Predictions of a model fitted to DFT for possibly hypothetical materials:

Calculations on a lithium-for-mercury substitution (LiHg) in mercury sulfide (F-43m, cubic) (growth conditions most conducive to defect formation) with ML-r²SCAN+rVV10 with HSE06 band edges (remark: further charges may be stable) yield a formation energy with Fermi level in mid gap of 0.51 eV.
With an ML model of the study of a defect (r²SCAN, against HSE06's band edges), we obtain for a zinc-for-silicon substitution (ZnSi) in silica (Pm-3m, cubic) (remark: further charges may be stable) a defect's formation energy in mid-gap, under the growth that favours it of 2.77 eV.